Neural-network predictions for materials that may not exist (not first-principles results):

Ga2SiSe (I-42d), Sn on the Ga site by ML-r2SCAN with HSE06 band edges (remark: further charges may be stable) => (0/1−) thermodynamic transition level above the valence band edge 1.54 eV
Sr2SnGe3(PO4)6 (Cm), missing Ge atom by ML-r2SCAN with HSE06 band edges (remark: further charges may be stable) => (0/1−) thermodynamic transition level above the valence band edge 1.82 eV
yttrium indium oxide (YInO3) (R-3), Sn on the In site by ML-HSE06 (remark: further charges may be stable) => (0/1−) thermodynamic transition level above the valence band edge 4.25 eV
sodium lutetium tungsten oxide (NaLuW2O8) (I-4), missing O atom by ML-HSE06 (remark: further charges may be stable) => (0/1−) thermodynamic transition level above the valence band edge 5.11 eV